Estimated by a model fitted to DFT

At the ML-predicted r2SCAN+rVV10 level, aluminum arsenide (111)B (F-43m) with an indium phosphide (111)B (F-43m) overlayer shows a work of separation of 1.67 J/m².